Surrogate-model predictions for materials that may not exist.

With ML-r2SCAN meta-GGA, we obtain for tetragonal TiPd5Al4 (P4/mmm) a cohesive energy of 4.8 eV/atom.
Calculations on Sr3Pt2Au3 (Cmcm) with ML-r2SCAN meta-GGA yield a reflectance (450 nm) of 42 %.
Calculations on LaPt6Sb (P4/mmm) with ML-r2SCAN meta-GGA yield an interband ε2 (0.75 eV) of 34.
With ML-r2SCAN meta-GGA, we obtain for monoclinic RbSc(NH2)4 (C2/c) a distance to the next conduction band of 0.8 eV.